Cs3Ca2Br7 [I4/mmm] by ML-r2SCAN+rVV10 => electron band mass 0.40 m_0